Approximate values: calculated results with some random noise added.

When a cubic ZnS(110)/orthorhombic GeSe(001) stack is treated with approximate r²SCAN+rVV10, the ideal work of separation (W_sep) is about 0.1 J m⁻².
This section concerns the AlN(10-10)–V interface (remark: this method failed its lab check), whose hole injection barrier in approximate r²SCAN with HSE06 band edges is about 3.07 eV.
Result for the cubic Si(100)/tetragonal InGaP2(100) [zincblende (110)] heterointerface, approximate r²SCAN+rVV10 with HSE06 band edges level, conduction band offset ΔE_c (positive if lower in the substrate): -0.2 eV.
The approximate HSE06 hybrid DFT result for the pair binding energy (neutral pair from neutral constituents, isolated defects minus complex) of the O interstitial neighboring substitutional B on the C site (O_i–B_C) in 4H-SiC is 1.54 eV.
Note on diffusion of interstitial Fe in diamond-cubic C (Fd-3m, #227, q=0, unpaired electrons: 2): migration barrier for 3D percolation with approximate HSE06 hybrid DFT is 0.24 eV.
For the Sc-for-Ga or Sc-for-In substitution at the heterointerface of In0.25Ga0.75As on (001)-oriented GaAs (impurity sheet density 1.56×10¹⁴ cm⁻²), approximate r2SCAN meta-GGA gives the energy for Ga-site substitution in the In0.25Ga0.75As interior with respect to the main interfacial site as about -0.08 eV.
